double perovskite NaBa2ReO6
functional: ML-r2SCAN
r2SCAN high-frequency relative permittivity: 4.18

VNb4Rh5 (#71), (1 1 2)-oriented surface
functional: ML-RPBE
RPBE ΔE_ads(*H): -0.72 eV

CaAgSb (Pnma), Se on Sb's site
functional: ML-r2SCAN with HSE06 band edges
remark: further charges may be stable
(0/+1) donor level above the valence band: 0.36 eV

amorphous LaAlCaON (34 at.% La, 6.7 at.% Al, 4 at.% Ca, 35.3 at.% O and 19.9 at.% N)
functional: ML-r2SCAN with HSE06's shift
remark: a learned potential made the glass; this method failed a lab check
estimated Tauc gap energy ET: 2.94 eV